# Approximate values from a learned model for possibly hypothetical materials (not simulated directly)

BaLaNiRuO6 (P1) / ML-r²SCAN+U / formation energy: -2.36 eV per atom
BaMg4O8 (R-3m), Ba migration by the vacancy mechanism, charge: 2, path: the easiest / ML-r²SCAN+U on a learned potential's paths / migration barrier: 1.42 eV
Y solute in Al at 550 K / ML-r2SCAN meta-GGA / free energy of segregation to grain boundaries: -0.93 eV
BaNaSF (P4/nmm, no. 129) / ML-r2SCAN meta-GGA / electronic permittivity: 3.39
Tl2CuAs4Se6S2 (P-1, no. 2) / ML-r²SCAN+rVV10 / bulk modulus: 19.5 GPa
Ta2Zn6Sb3 (P3) / ML-r²SCAN, quasi-harmonic to first order / mean linear thermal expansion at 300 K by r2SCAN: 14.3 10⁻⁶/K
Ag3Sb3W2S4O24 (C2/c) / ML-r2SCAN meta-GGA (remark: without LO-TO splitting) / highest zone-center phonon frequency: 1209 cm⁻¹
Hf3GeO8 (I-42m, no. 121) / ML-GW (G0W0 from r²SCAN) / estimated band gap: 7.01 eV
amorphous Mg41Ta35Nb14Ti10 oxide / ML-r²SCAN+rVV10 (remark: a learned potential made the glass) / density: 5.73 g/cm³
Sr2HfS4 (Pbam) / ML-G0W0 with spin-orbit coupling / estimated band gap: 2.93 eV
Zn2SiS4 (P-42m, no. 111) / ML-r²SCAN+rVV10 / formation energy: -0.83 eV per atom
Pm-3m HoRh(110)/P2_1/m HfS3(001) interface / ML-r²SCAN+rVV10 with HSE06 band edges (remark: this method failed a lab check; 4f levels left out) / electron barrier: 0.07 eV